ML-r²SCAN predicts that Mg₂IrRh [P4/mmm] has an imaginary part of the interband dielectric function at 2 eV of 10.1.